Estimates, from a fitted model

Table. ML-estimated Debye temperature θ_D [K].
Au0.1Pd0.9Te2 210
Ce(TiGe)2 330
Nb3Ga0.3Sn0.7 260
YZnAs 340
trigonal LaSi2Sn [P-3m1] 300
Ta5Sn2Si 290
BaLiGaF6 340
Zn0.54Fe0.46S 310
AlSnNi2 310
WMg2 320
MnSiPd2 260
rhombohedral AgIn3 [R-3m] 140
Rb3Lu(TaO4)2 280
Nb0.9La0.1 240
Ir0.9V0.1 400
NiSn2 240